Output of a DFT surrogate for real and hypothetical materials (not calculations):

With ML-r2SCAN, we obtain for Mg1 Pt4 Y2 Zn3 [P-4m2, No. 115] a DFT+SOC formation energy of -0.86 eV/atom.
Calculations on Al6 Hg3 Sn1 Te16 [Fddd, No. 70] with ML-r²SCAN+rVV10 yield a DFT+SOC formation energy of -0.36 eV/atom.